Estimates for ideal, clean interfaces

Calculations on the CuSe2(010) [Pnnm]/Ba3SiO5(112) [I4/mcm] interface with ML-r²SCAN+rVV10 (remark: this method failed a lab check: work of separation) yield a work of separation of 0.5 J/m².